Predictions of a model fitted to DFT for real and hypothetical materials (not calculations)

Ga₃AlSc₈Mg₂₄N₄ in P1̄ by ML-DFT-r2SCAN -> shear modulus 38.0 GPa
Zr₅NbCoAsIr₃ in Pmmm by ML-DFT-r2SCAN -> plasma frequency 3.21 eV